Estimated by a model fitted to DFT

{"compound": "Pm-3m MgAu (110)/P63mc BeO (11-20) stack", "method": "ML-r2SCAN+rVV10", "remark": "this method failed a lab check: work of separation", "work of separation [J/m²]": 0.58}
{"compound": "Pm-3m YMg (110)/Fm-3m YH2 (111) stack", "method": "ML-r2SCAN+rVV10", "work of separation [J/m²]": 1.48}
{"compound": "Fm-3m Ir2P(110) on Cmce CoGe2(201)", "method": "ML-r2SCAN+rVV10", "work of separation [J/m²]": 3.2}
{"compound": "P4/mmm MnIr (112)/Im-3m Mo (100) stack", "method": "ML-r2SCAN+rVV10", "work of separation [J/m²]": 4.65}
{"compound": "I4/mcm Co2B(101) on P63/mmc Ho(0001)", "method": "ML-r2SCAN+rVV10", "work of separation [J/m²]": 4.08}
{"compound": "Pm-3m ScAl3 (110)/P63mc PbI2 (0001) stack", "method": "ML-r2SCAN+rVV10", "remark": "this method failed a lab check: work of separation", "work of separation [J/m²]": 0.5}
{"compound": "P6/mmm YB2(10-11) on Pnnm OsSb2(101)", "method": "ML-r2SCAN+rVV10", "remark": "this method failed a lab check: work of separation", "work of separation [J/m²]": 2.53}
{"compound": "Fd-3m CoAl2O4(110) on Fm-3m Rb2S(110)", "method": "ML-r2SCAN+rVV10", "work of separation [J/m²]": 1.14}
{"compound": "Pm-3m CoAl (111)/P-3m1 CaMg2N2 (0001) stack", "method": "ML-r2SCAN+rVV10", "remark": "this method failed a lab check: work of separation", "work of separation [J/m²]": 1.9}
{"compound": "Cmcm ZrSi (111)/Pnnm PtO2 (010) stack", "method": "ML-r2SCAN+rVV10", "remark": "this method failed a lab check: work of separation", "work of separation [J/m²]": 4.09}
{"compound": "I4/mmm TiAl3 (001)/Fd-3m ScNi2 (100) stack", "method": "ML-r2SCAN+rVV10", "work of separation [J/m²]": 3.68}
{"compound": "P-6m2 TaN(10-11) on F-43m GaAs(110)", "method": "ML-r2SCAN+rVV10", "remark": "this method failed a lab check: work of separation", "work of separation [J/m²]": 2.69}
{"compound": "Fd-3m TiW(111) [bcc (111)] on Fm-3m NbN(100)", "method": "ML-r2SCAN+rVV10", "work of separation [J/m²]": 3.65}
{"compound": "Pm-3m TiRe (110)/Fdd2 Ag2O3 (010) stack", "method": "ML-r2SCAN+rVV10", "remark": "this method failed a lab check: work of separation", "work of separation [J/m²]": 9.04}
{"compound": "Pm-3m ZrRh3 (111)/R-3m Pt2Te3 (0001) stack", "method": "ML-r2SCAN+rVV10", "work of separation [J/m²]": 2.01}
{"compound": "Fm-3m ThP (100)/P63/mmc MnAs (10-10) stack", "method": "ML-r2SCAN+rVV10", "work of separation [J/m²]": 1.27}